Estimated by a model fitted to DFT

ML-predicted r2SCAN+rVV10 run on anti-CdI2-type Ta2C(0001) covered by Bi(0001) (remark: this method has passed no lab check, and failed one on pairs that react) finished: work of interfacial separation per unit area = 1.96 J m⁻²
ML-predicted r2SCAN+rVV10 run on tetragonal Ba2ZnN2(001) on top of cubic AgBr(110) finished: interface separation energy = 0.84 J m⁻²
ML-predicted r2SCAN+rVV10 run on Pm-3n Nb3Sn(110) on P42/mnm MgH2(100) (remark: this method failed a lab check: work of separation) finished: interface separation energy = 2.59 J m⁻²
ML-predicted r2SCAN+rVV10 run on Fm-3m K2SnCl6(110) on P-43m Cu3NbSe4(110) finished: interface separation energy = 0.27 J m⁻²
ML-predicted r2SCAN+rVV10 run on P21/m Ta2Se3(10-1) on Im-3m Ta(110) finished: interface separation energy = 2.03 J m⁻²
ML-predicted r2SCAN+rVV10 run on cubic Cu(111) on top of cubic Cr(111) finished: interface separation energy = 3.49 J m⁻²
ML-predicted r2SCAN+rVV10 run on cubic Ni(100) on top of cubic FeS2(100) (remark: this method failed a lab check: work of separation) finished: interface separation energy = 2.77 J m⁻²
ML-predicted r2SCAN+rVV10 run on rhombohedral PtTe(0001) on top of cubic FeCo(110) finished: interface separation energy = 1.98 J m⁻²
ML-predicted r2SCAN+rVV10 run on Pm-3m ZrRu(100) on Fm-3m Pt(110) finished: interface separation energy = 5.87 J m⁻²
ML-predicted r2SCAN+rVV10 run on tetragonal Nb21S8(110) on top of tetragonal CuAlS2(101) (remark: this method failed a lab check: work of separation) finished: interface separation energy = 2.55 J m⁻²
ML-predicted r2SCAN+rVV10 run on cubic TiW(100) [bcc (100)] on top of tetragonal RuO2(110) finished: interface separation energy = 6.28 J m⁻²
ML-predicted r2SCAN+rVV10 run on tetragonal SrMoO4(001) on top of cubic HgF2(100) finished: interface separation energy = 1.41 J m⁻²
ML-predicted r2SCAN+rVV10 run on Ni(111) on SiO2(001) (α-cristobalite structure) (remark: this method failed a lab check: a work of adhesion's change between two substrates) finished: work of interfacial separation per unit area = 1.92 J m⁻²
ML-predicted r2SCAN+rVV10 run on Fm-3m MgS(100) on Pna21 BiInO3(100) finished: interface separation energy = 0.86 J m⁻²
ML-predicted r2SCAN+rVV10 run on hexagonal ZnS(10-10) [4H polytype] on top of hexagonal Li3N(11-20) finished: interface separation energy = 1.54 J m⁻²
ML-predicted r2SCAN+rVV10 run on orthorhombic Cr3C(011) on top of cubic LiBr(100) (remark: this method failed a lab check: work of separation) finished: interface separation energy = 0.61 J m⁻²
ML-predicted r2SCAN+rVV10 run on trigonal CdAs2O6(10-12) on top of rhombohedral AlF3(01-12) finished: interface separation energy = 0.95 J m⁻²
ML-predicted r2SCAN+rVV10 run on C2/m NbTe2(20-1) on Fm-3m LiBr(100) (remark: this method failed a lab check: work of separation) finished: interface separation energy = 0.23 J m⁻²
ML-predicted r2SCAN+rVV10 run on hexagonal Ti3AlC2(0001) on top of cubic SrTiO3(100) (remark: this method failed a lab check: work of separation) finished: interface separation energy = 3.19 J m⁻²
ML-predicted r2SCAN+rVV10 run on cubic MgTe2(110) on top of cubic BeTe(110) finished: interface separation energy = 0.45 J m⁻²
ML-predicted r2SCAN+rVV10 run on cubic LaZn(110) on top of orthorhombic Ir2Si(010) finished: interface separation energy = 3.56 J m⁻²
ML-predicted r2SCAN+rVV10 run on hexagonal V2AlC(0001) on top of hexagonal Hf(0001) finished: interface separation energy = 4.76 J m⁻²
ML-predicted r2SCAN+rVV10 run on orthorhombic ZrSi(010) on top of cubic La2Hf2O7(110) (remark: this method failed a lab check: work of separation) finished: interface separation energy = 0.95 J m⁻²
ML-predicted r2SCAN+rVV10 run on tetragonal CoPt(101) on top of cubic ScRh3(111) finished: interface separation energy = 4.36 J m⁻²